Every entry in this file is a machine-learned estimate of what the listed functional would return, not a calculated or measured result. Some random noise has been added.

For the amorphous Lu0.8Ti0.2O1.6/Si (001) heterointerface hosting a single Li interstitial (remark: an idealized interface; a learned potential made the glass), the segregation energy (negative when the best interface site is more stable than a site inside the semiconductor) at the estimated r²SCAN level of theory is about -1.83 eV.
According to estimated HSE, the association energy for neutral defects (isolated defects minus complex) for the Mg–Na complex (Mg_Ge–Na_Ge) in α-Ge equals 1.9 eV.
Method: estimated r²SCAN; property: relaxed work of separation; structure: In (101) deposited over a sheet density of 7.3e14 C atoms per cm² on La-terminated La2SiO5 (010) (X1 oxyorthosilicate structure) (remark: not checked against measurements); value: 0.0 J m-2.
Question: For a complex of substitutional Li and a H interstitial defect in diamond-cubic Ge (Fd-3m), what is the binding energy (positive if they attract) (between neutral defects) in estimated HSE? Answer: 1.90 eV.
Question: For a vacancy of Sr next to S on O's site in tetragonal SrTiO3 (I4/mcm), what is the binding energy of the complex for neutral defects (positive if bound) in estimated HSE? Answer: 0.8 eV.
When a defect pair of palladium in an interstitial position and cobalt in an interstitial position in zinc-blende ZnS (#216) is treated with estimated HSE, the binding energy (positive if they attract) (between neutral defects) is about 1.57 eV.
The estimated HSE data give the E_bind (> 0 is attractive) for neutral pair from neutral constituents for the sulfur-yttrium pair (S_N–Y_B) in hexagonal boron nitride as 2.54 eV.
For substitutional C on the Si site at the TiAl (L10)/Si (001) interface (remark: an idealized interface), the estimated r²SCAN segregation energy is about -1.3 eV.
[estimated HSE] The E_bind (positive = bound) for neutral pair from neutral constituents for a gold-for-nitrogen substitution neighboring copper at an interstitial site in orthorhombic disilicon dinitride oxide (Cmc2$_{1}$) is 3.2 eV.
For the Ru_i–V_N center in hexagonal BN, estimated HSE gives the association energy (neutral pair from neutral constituents, positive = bound) as about 5.47 eV.
